Neural-network predictions

With ML-r2SCANh, we obtain for B3H15C3SeS2N6 [C222] a formation energy of -0.36 eV/atom. Calculations on the Ta-Pd-Rh compound TaPd₂Rh [No. 139] with ML-r²SCAN yield a formation energy of -0.51 eV/atom. Calculations on Ba2MgAl7In2N11 [P21] with ML-r²SCAN yield a formation energy of -1.20 eV/atom. With ML-r2SCAN+rVV10, we obtain for AsCaTeZn [No. 139] a formation energy of -0.87 eV/atom. Calculations on LaYRu2 [P2/m] with ML-r²SCAN yield a formation energy of -0.20 eV/atom. Calculations on tin iridium oxide (SnIr₂O₆) [No. 51] with ML-r2SCAN+rVV10 yield a formation energy of -1.24 eV/atom. With ML-r²SCAN, we obtain for Bi₂O₈P₂Si [No. 54] a formation energy of -2.12 eV/atom. Calculations on the Sc-Al-Fe-Ir compound ScAl₃Fe₂Ir₂ [No. 129] with ML-r²SCAN yield a formation energy of -0.64 eV/atom.